# Learned estimates of DFT results for real and hypothetical materials (not first-principles results)

ZnO/Ga0.6875Al0.3125N heterojunction grown on Al0.1875Ga0.8125N(10−10) by ML-HSE06+SOC (remark: this method failed a lab check) => hole barrier from ZnO into Al0.3125Ga0.6875N 0.32 eV
Hg0.3125Zn0.4375Cd0.25S/Al0.75Ga0.25As0.5625Sb0.4375 heterojunction grown on InP(001) by ML-HSE06+SOC (remark: this method failed a lab check) => hole barrier from Hg0.3125Zn0.4375Cd0.25S into Al0.75Ga0.25As0.5625Sb0.4375 -1.07 eV
In0.0625Al0.9375N/GaN on GaN(10−10) by ML-HSE06+SOC (remark: this method failed a lab check) => hole barrier from In0.0625Al0.9375N into GaN -0.54 eV
Ga0.0625In0.9375As/InP0.25As0.75 heterojunction grown on In0.875Al0.125P(001) by ML-HSE06+SOC (remark: this method failed a lab check) => hole barrier from In0.9375Ga0.0625As into InAs0.75P0.25 0.12 eV
CdTe0.4375S0.5625/In0.5625Ga0.4375As0.625Sb0.375 heterojunction grown on In0.375Al0.625As(001) by ML-HSE06+SOC (remark: this method failed a lab check) => hole barrier from CdS0.5625Te0.4375 into In0.5625Ga0.4375As0.625Sb0.375 -0.85 eV
AlSb0.75As0.25/Zn0.4375Hg0.5625Se heterojunction grown on InP(001) by ML-HSE06+SOC (remark: this method failed a lab check) => hole barrier from AlAs0.25Sb0.75 into Hg0.5625Zn0.4375Se 0.70 eV
GaSb0.3125As0.6875/Al0.375Ga0.625As0.6875P0.3125 heterojunction grown on GaAs(110) by ML-HSE06+SOC (remark: this method failed a lab check) => hole barrier from GaAs0.6875Sb0.3125 into Al0.375Ga0.625As0.6875P0.3125 0.82 eV
Cd0.5Mg0.5S0.9375Se0.0625/GaAs heterojunction grown on GaAs(001) by ML-HSE06+SOC (remark: this method failed a lab check) => hole barrier from Cd0.5Mg0.5S0.9375Se0.0625 into GaAs -1.80 eV
In0.375Ga0.625As0.0625Sb0.9375/CdS heterojunction grown on In0.25Al0.75Sb(001) by ML-HSE06+SOC (remark: this method failed a lab check) => hole barrier from In0.375Ga0.625As0.0625Sb0.9375 into CdS 1.62 eV
Ga0.6875In0.3125As/In0.3125Al0.4375Ga0.25As0.5Sb0.5 heterojunction grown on InP(110) by ML-HSE06+SOC (remark: this method failed a lab check) => hole barrier from In0.3125Ga0.6875As into In0.3125Al0.4375Ga0.25As0.5Sb0.5 -0.27 eV
MgS/Si0.40625Ge0.59375 on Ge(110) by ML-HSE06+SOC (remark: this method failed a lab check) => hole barrier from MgS into Si0.40625Ge0.59375 -2.45 eV
AlP0.625As0.375/GaAs heterojunction grown on AlAs0.8125P0.1875(001) by ML-HSE06+SOC (remark: this method failed a lab check) => hole barrier from AlAs0.375P0.625 into GaAs -0.82 eV
InP/Al0.5625Ga0.4375As0.75P0.25 heterojunction grown on InP(001) by ML-HSE06+SOC (remark: this method failed a lab check) => hole barrier from InP into Al0.5625Ga0.4375As0.75P0.25 -0.27 eV
Mg0.8125Hg0.1875S/Ga0.25Al0.75P heterojunction grown on In0.625Ga0.375P(110) by ML-HSE06+SOC (remark: this method failed a lab check) => hole barrier from Hg0.1875Mg0.8125S into Al0.75Ga0.25P -1.34 eV
Ga0.9375Al0.0625As/InP0.5As0.5 heterojunction grown on In0.125Ga0.875As(110) by ML-HSE06+SOC (remark: this method failed a lab check) => hole barrier from Al0.0625Ga0.9375As into InAs0.5P0.5 -0.11 eV
AlSb0.5P0.5/In0.1875Al0.8125As0.125Sb0.875 heterojunction grown on InP(110) by ML-HSE06+SOC (remark: this method failed a lab check) => hole barrier from AlP0.5Sb0.5 into In0.1875Al0.8125As0.125Sb0.875 -0.67 eV